{"formula": "CsRb2YSb3Br15", "sg": "P-3m1, #164", "xc": "ML-r2SCAN", "electronic dielectric permittivity ε_el (r2SCAN meta-GGA)": 4.01}
{"formula": "Mg2Zn2Si3As6S", "sg": "P1", "xc": "ML-r²SCANh", "high-frequency dielectric constant": 8.3}
{"formula": "SnGeTe2", "sg": "P21/m", "xc": "ML-HSE06", "high-frequency dielectric constant": 20.0}
{"formula": "AgMnGaTe3", "sg": "Cm, #8", "xc": "ML-r2SCAN", "electronic dielectric permittivity ε_el (r2SCAN meta-GGA)": 8.8}